interface between ScIr and silicon(110) by ML-r2SCAN => interfacial energy 0.47 J m⁻²
ScAs₃S₆ (P2₁/c, no. 14) by ML-HSE06 => high-frequency dielectric constant ε_∞ 7.93
ZnSiO3 (Pbca) by ML-r2SCANh => high-frequency dielectric constant ε_∞ 2.87
La₆As₂PC₂Se₅ (I4̄m2, no. 119) by ML-r2SCAN+rVV10 => estimated electronic band gap 0.00 eV
Sn₁₋ₓGeₓ (x = 0.375)/Si₁₋ₓGeₓ (x = 0.96875) heterojunction on a (001) Si₀.₇₅Ge₀.₂₅ substrate by ML-HSE06 with spin–orbit coupling (remark: this method failed a lab check) => valence band offset (Sn₀.₆₂₅Ge₀.₃₇₅ relative to Si₀.₀₃₁₂₅Ge₀.₉₆₈₇₅) 0.46 eV
β-AlₓIn₁₋ₓGaO₃ (x = 0.5)/β-(AlₓGa₁₋ₓ)₂O₃ (x = 0.125) heterojunction on a (001) β-Al₀.₅Ga₁.₅O₃ substrate by an ML model of a dielectric-dependent hybrid with spin–orbit coupling (remark: this method failed a lab check) => valence band offset (β-Al₀.₅In₀.₅GaO₃ relative to β-Al₀.₂₅Ga₁.₇₅O₃) 0.28 eV
RuGe₆Si(011̄2) (R3̄m, no. 166) by ML-r2SCAN+rVV10 => surface formation energy 1.23 J m⁻²
Ca₂SeS (P4̄m2, no. 115), Se_{Ca} by ML-r2SCAN+rVV10 with HSE06 band edges (remark: further charges may be stable) => E(0/+) - E_VBM 0.96 eV